Estimated by a model fitted to DFT

surrogate r²SCAN+rVV10 gives tetragonal InGaAs$_2$(112) [zincblende (110)] covered by cubic Ag(111) (remark: this method failed a lab check: work of separation) a work of separation of 1.14 J/m².

surrogate r²SCAN+rVV10 gives monoclinic ZrTe$_3$(001) covered by cubic LaTe(100) a work of separation of 1.21 J/m².